Calculated results with some random noise added

{"formula": "wurtzite GaN", "sg": "P63mc", "case": "complex of a single Al atom replacing Ga and a single F interstitial at nearest-neighbour separation", "xc": "approximate HSE06", "remark": "Al_Ga–F_i can rearrange into a lower defect; F_i can rearrange into a lower defect", "binding energy with pair and constituents neutral [eV]": 0.03}
{"formula": "α-quartz SiO2", "case": "nearest-neighbor pair of a Zr atom occupying a Si site and an Al atom occupying a Si site", "xc": "approximate HSE06", "binding energy with the Fermi level at the conduction band's bottom [eV]": -0.53}
{"formula": "wurtzite AlN", "case": "Mg in place of one Al atom beside substitutional C on the N sublattice", "xc": "approximate HSE06", "association energy for C_N(0) + Mg_Al(-1) → C_N–Mg_Al(-1) [eV]": 0.13}
{"formula": "alpha-Al2O3", "sg": "R-3c", "case": "C in place of one O atom beside substitutional C on the Al sublattice", "xc": "approximate HSE06", "remark": "a level of C_Al–C_O may be missing", "reaction energy gain for C_Al(0) + C_O(-1) → C_Al–C_O(-1) [eV]": 4.77}
{"formula": "monoclinic HfO2", "case": "Ba on the Hf sublattice directly beside Nb on the Hf sublattice", "xc": "approximate HSE06", "remark": "the host may rearrange around Ba_Hf–Nb_Hf(+1); the host may rearrange around Ba_Hf(0)", "binding energy (positive if they attract) (Ba_Hf(0) + Nb_Hf(+1) → Ba_Hf–Nb_Hf(+1)) [eV]": 0.03}
{"formula": "silicon", "case": "Pt on Si's site next to Zn on Si's site", "xc": "approximate HSE06", "neutral binding energy [eV]": 1.57}
{"formula": "HfZrO4", "sg": "Pc", "case": "La in place of one Hf atom paired with substitutional Sc on the Hf sublattice, an ordered alloy", "xc": "approximate HSE06", "remark": "the host may rearrange around La_Hf–Sc_Hf(+2); the host may rearrange around La_Hf(+1); the host may rearrange around Sc_Hf(+1)", "energy lowering upon pairing, La_Hf(+1) + Sc_Hf(+1) → La_Hf–Sc_Hf(+2) [eV]": 1.09}
{"formula": "InGaZnO4", "sg": "P2/m", "case": "Si on the Ga sublattice and one Sn atom in place of a host Ga atom on neighbouring sites, an ordered alloy", "xc": "approximate HSE06", "binding energy with pair and constituents neutral [eV]": 0.17}
{"formula": "4H-SiC", "sg": "P63mc", "case": "complex of the B_Si substitutional defect and the H_i defect at nearest-neighbour separation", "xc": "approximate HSE06", "neutral complex dissociation energy [eV]": 4.37}